Estimates, from a fitted model

Each compound, then its ML-estimated static dielectric constant
BaSr(SO₄)₂: 11
ErFe₃O₁₀Sr₄: 19
Ba₂NiGe₂O₇: 9
Ba₃Ta₂CuO₉ (P3̄m1, no. 164): 27
Ca3Ge2S7: 10
Ag₂PdPtO₄: 11
Sc₂Mg₃O₆: 14
KMnH₃ (Pm3̄m, no. 221): 9
K₃Ta₃Ni₂O₁₁: 17
Ti₃SnO₈: 47
Ba₆Nb₄Co₂Au₂O₂₁: 24
BaSr₂Ge₂O₇: 11
Sr2GdNbO6: 32
ordered Mg₀.₈Zn₀.₂F₂: 5.8
CaW₀.₉₇Mo₀.₀₃O₄: 11
BiLiMo₂O₆: 29
Sr2PrNbO6: 33
KPrNb2S7: 26
CaSi₂(PrO₄)₂ (Pnma, no. 62): 12
Cs3Al6BrO10: 7.3
NaVZnO₄: 8
Sr₃ZrAl₈Ge₃O₂₃: 10
K3CoO3 (P-1): 8
Ba₁.₉₂La₀.₀₀₃₂Ce₀.₀₄Nd₀.₀₃₆₈MgGe₂O₇: 9
Na₅TlO₄: 9
ZrBeS₃ (R3̄c, no. 167): 29
Na2MgP4O12: 6.3
NaRbMoO4 (Fd-3m): 6.0
Ga₀.₀₆In₀.₉₄P: 12
Mg0.15TiPb0.85O3 (P4mm): 110
Sr₂Tb₂NdNbO₉: 24
AgTa₀.₁Nb₀.₉O₃: 200